Surrogate-model predictions

When F on As's site next to Mn on Ga's site in CuAu-I ordered InGaAs2 [P-4m2] (an ordered alloy) is calculated with ML-estimated HSE06, the binding energy for E_F pinned at the conduction band's bottom is 0.94 eV.
When an extra Be atom between lattice sites directly beside a single Nb atom replacing B in BN [F-43m] is calculated with ML-estimated HSE06 (remark: shallow levels aren't counted), the transition level above valence band (0/-1) is 5.24 eV.
When the N_O substitutional defect immediately neighbouring a single Ni atom replacing Cu in cuprite Cu2O is calculated with estimated HSE06, the E_B (neutral) is 0.92 eV.
When La at a site normally held by Ge as a nearest neighbour of substitutional S on the O site in quartz-type GeO2 is calculated with surrogate HSE06, the neutral-state association energy is 1.48 eV.
We ran ML-HSE06 on Fe(i)^+1 in Sc2O3 [Ia-3] (bixbyite) and found that its activation energy for migration is 1.1 eV.
We ran estimated HSE06 on the N_O substitutional defect and Al substituting for Ga on neighbouring sites in monoclinic Ga2O3 (remark: shallow levels aren't counted) and found that its transition level above valence band (+4/+3) is 0.83 eV.
When the nearest-neighbour configuration of Al on the Ga sublattice and O at a site normally held by As in zinc-blende GaAs is calculated with ML-HSE06, the neutral binding energy is 0.45 eV.
We ran ML-estimated HSE06 on a complex of an interstitial H atom and La substituting for B at nearest-neighbour separation in zinc-blende BAs and found that its charge-neutral pair binding energy is 0.38 eV.
When nitrogen on the sulfur site next to an O_i interstitial in bulk 2H-MoS2 is calculated with ML-HSE06 (remark: shallow levels aren't counted), the ε(0/-1) − E_V is 0.35 eV.
We ran ML-predicted HSE06 on an extra, interstitial Cu atom beside substitutional Al on the C sublattice in C [Fd-3m] (remark: shallow levels aren't counted) and found that its -1/-2 charge-state transition energy above the VBM is 5.09 eV.
When substitutional indium on the yttrium sublattice paired with silicon replacing an oxygen atom in cubic Y2O3 is calculated with ML-estimated HSE06 (remark: shallow levels aren't counted), the transition level for -1/-2 relative to the VBM is 3.87 eV.
We ran estimated HSE06 on F on O's site next to Si on O's site in monoclinic HfO2 (remark: shallow levels aren't counted) and found that its thermodynamic +1/0 level above the valence band is 3.14 eV.
When Cd at a Si site next to Ga on the Si site in beta-Si3N4 is calculated with ML-predicted HSE06, the binding energy (positive if they attract) (Cd_Si(0) + Ga_Si(0) → Cd_Si–Ga_Si(0)) is 0.42 eV.
We ran ML-HSE06 on F substituting for O with Ba at a site normally held by Ti as its nearest neighbour in rutile TiO2 and found that its binding energy (attraction positive) for Ba_Ti(-2) + F_O(+1) → Ba_Ti–F_O(-1) is 0.38 eV.
We ran ML-predicted HSE06 on a single O interstitial with La at a site normally held by Zr as its nearest neighbour in Hf0.5Zr0.5O2 in hafnia's polar orthorhombic form, with Hf and Zr in alternate (001) planes and found that its binding energy (positive if they attract) (Fermi level at the conduction band's bottom) is 0.35 eV.
When Hf substituting for Si and Mg on the Zr sublattice side by side in zircon, ZrSiO4 is calculated with ML-estimated HSE06 (remark: shallow levels aren't counted), the energy of the -1/-2 transition above the valence band top is 1.16 eV.
When the Be_Si-Pd_Si complex in diamond cubic Si [Fd-3m] is calculated with surrogate HSE06 (remark: shallow levels aren't counted), the position of the 0/-1 level above the VBM is 0.77 eV.
We ran surrogate HSE06 on the nearest-neighbour configuration of Au occupying one C site and B occupying one Si site in 3C-SiC [F-43m] and found that its binding energy (positive if they attract) (Au_C(+2) + B_Si(0) → Au_C–B_Si(+2)) is 2.4 eV.
When the 1NN complex of Ni occupying one Si site with a vacancy left by a missing Si atom in Si2N2O [Cmc21] is calculated with ML-HSE06 (remark: shallow levels aren't counted), the thermodynamic charge transition level (-3/-4) from the valence band is 3.87 eV.
When F on Se's site next to N on Se's site in zinc-blende ZnSe is calculated with ML-HSE06, the equilibrium binding energy at the valence band's top is 0.53 eV.
When the Al monovacancy directly beside a vacant Al site in α-Al2O3 is calculated with estimated HSE06 (remark: shallow levels aren't counted), the transition level above valence band (-3/-4) is 2.39 eV.
When Re migration by the interstitial mechanism in ZrO2 [P21/c] (monoclinic, charge +1) is calculated with surrogate r2SCAN, the migration barrier is 3.1 eV.
When an As atom occupying a N site next to F at a N site in hexagonal GaN is calculated with ML-estimated HSE06, the binding energy (positive if they attract) (Fermi level at the valence band's top) is -0.2 eV.
When the V_Al-K_i complex in w-AlN is calculated with ML-HSE06 (remark: shallow levels aren't counted), the E(0/-1) − E_VBM is 1.85 eV.
We ran ML-predicted r2SCAN on Sb atom at an interstitial site carrying total charge -1 in BeO (wurtzite) and found that its migration energy is 1.33 eV.
We ran ML-estimated HSE06 on Nb on the Ca site beside Li at a Ca site in fluorite CaF2 (remark: shallow levels aren't counted) and found that its transition level below conduction band (+1/0) is 4.77 eV.
When Co-site Ni with an adjacent Co vacancy in CoSi2 [Fm-3m] (fluorite-type) is calculated with ML-r2SCAN, the diffusion barrier is 2.56 eV.
We ran ML-predicted HSE06 on Ge on Si's site next to Li on Si's site in low quartz (SiO2) and found that its energy released by the reaction Ge_Si(0) + Li_Si(-2) → Ge_Si–Li_Si(-2) is 0.25 eV.
When a nearest-neighbor pair of an extra, interstitial beryllium atom and a Ge_Sr substitution in tetragonal SrTiO3 [I4/mcm] is calculated with ML-HSE06, the neutral complex dissociation energy is 1.09 eV.
We ran ML-estimated HSE06 on Te occupying one O site and one As atom in place of a host In atom on neighbouring sites in c-In2O3 and found that its neutral binding energy is 1.16 eV.
We ran estimated HSE06 on the nearest-neighbour configuration of the In-on-Ga substitution and a vacancy on the Ga sublattice in zinc-blende GaP [F-43m] (remark: shallow levels aren't counted) and found that its ε(-2/-3) referenced to the valence band edge is 1.17 eV.
When Si migration by the vacancy mechanism in ZnO [P63mc] (wurtzite, on O's site, paired with a vacancy of O, charge 0) is calculated with estimated r2SCAN, the rate-limiting migration barrier is 2.18 eV.